Ba7Br2F12 in P-6, at 300 kelvin; ML-r²SCAN; isochoric heat capacity 1.94 MJ/(m³ K)
Cu2Te18Mo6Pd3 in C2; ML-r2SCAN+rVV10; interband ε2 (0.5 eV) 17.1
Rb3Y6Pu3BeZn2O21 in C2/c; ML-r²SCAN; elastic constant (C33) 154 GPa
Ta7B2C6 in P63/mmc; ML-r²SCAN; interband ε2 (5 eV) 10.5